# Predictions of a model fitted to DFT for materials that may not exist

Task: estimate the ML-HSE06 + SOC result for Si0.96875Ge0.03125/Si on Si0.25Ge0.75(001) (remark: this method failed a lab check).
Answer: valence band offset of Si0.96875Ge0.03125 with respect to Si 0.0 eV

Q: What does ML-HSE06 + SOC give for GaP/ZnS0.8125Te0.1875 on ZnS(001) (remark: this method failed a lab check)?
A: The valence band offset of GaP with respect to ZnS0.8125Te0.1875 is 0.3 eV.